Surrogate-model predictions

ML-r2SCAN+rVV10 run on BaNbO3(111) (Pm-3m) covered by LuPd(111) (Pm-3m) finished: work of separation = 2.7 J/m2
ML-r2SCAN+rVV10 run on R-3c AlF3(10-14) on Pnma Sr3SiO(100) finished: work of separation = 0.8 J/m2
ML-r2SCAN+rVV10 run on La(111)/anti-CdI2-type Nb2C(01−11) interface (remark: this method has passed no lab check, and failed one on pairs that react) finished: work of separation = 2.7 J/m2
ML-r2SCAN+rVV10 run on Xe(100) (Fm-3m) covered by Ni3P(110) (I-4) (remark: this method failed a lab check: work of separation) finished: work of separation = 0.3 J/m2
ML-r2SCAN+rVV10 run on BiNbO4(010) (Pnna) covered by MgCN2(01-12) (R-3m) finished: work of separation = 0.3 J/m2
ML-r2SCAN+rVV10 run on RbI(100) (Fm-3m) covered by HfSi(210) (Pnma) (remark: this method failed a lab check: work of separation) finished: work of separation = 0.5 J/m2
ML-r2SCAN+rVV10 run on SrTiO3(100) (Pm-3m) covered by AlNbO4(001) (C2/m) finished: work of separation = 1.9 J/m2
ML-r2SCAN+rVV10 run on Zr2Si(001) (I4/mcm) covered by Pt(111) (Fm-3m) finished: work of separation = 5.6 J/m2